Pr-Pt-Tl compound PrPtTl (space group #189), (11-21)-oriented surface by ML-RPBE => Ead of C using RPBE 3.3 eV